Estimates for ideal, clean interfaces

Fd-3m SrPd2(100) on I41md TaP(103)
functional: ML-predicted r²SCAN+rVV10
ideal work of separation (W_sep): 2.43 J/m^2

tetragonal Nb5Ge3(101)/hexagonal zinc oxide (11-20) stack
functional: ML-predicted r²SCAN+rVV10
remark: this method failed a lab check: work of separation
ideal work of separation (W_sep): 2.37 J/m^2

cubic zinc gallate (100)/orthorhombic lead zirconate (001) stack
functional: ML-predicted r²SCAN+rVV10
ideal work of separation (W_sep): 1.94 J/m^2

hexagonal molybdenum diselenide (0001)/tetragonal tin dioxide (110) stack
functional: ML-predicted r²SCAN+rVV10
ideal work of separation (W_sep): 0.42 J/m^2

tetragonal zirconium trialuminide (001)/orthorhombic tantalum monoboride (010) stack
functional: ML-predicted r²SCAN+rVV10
ideal work of separation (W_sep): 4.07 J/m^2

orthorhombic Pd7Se4(010)/rhombohedral KNdTe2(10-11) stack
functional: ML-predicted r²SCAN+rVV10
remark: this method failed a lab check: work of separation
ideal work of separation (W_sep): 1.06 J/m^2

R3m NiS(02-21) on P-4m2 Ga2AsP(100) [zincblende (110)]
functional: ML-predicted r²SCAN+rVV10
remark: this method failed a lab check: work of separation
ideal work of separation (W_sep): 1.15 J/m^2

orthorhombic copper monotelluride (001)/rhombohedral AgScO2(01-12) stack
functional: ML-predicted r²SCAN+rVV10
remark: this method failed a lab check: work of separation
ideal work of separation (W_sep): 0.38 J/m^2